At the ML-HSE06+D3 level, CdZrO3 [R-3] shows a volume of 12.9 Å³/atom.

According to ML-r2SCAN meta-GGA, monoclinic La$_{4}$Sn$_{4}$RuRh$_{3}$C$_{2}$ [C2/m, no. 12] has a volume of 22.1 Å³/atom.